Calculated results with some random noise added

According to approximate HSE, N on O's site next to a vacancy of O in Si2N2O (Cmc21) has an association energy for (N_{O}–v_{O})^{•} formed from N_{O}^{×} + v_{O}^{•} (isolated defects minus complex) of 0.68 eV.
At the approximate HSE level, S on Si's site next to a vacancy of Si in diamond cubic Si (Fd-3m) shows an association energy for (S_{Si}–v_{Si})^{×} formed from S_{Si}^{•} + v_{Si}′ (isolated defects minus complex) of 2.72 eV.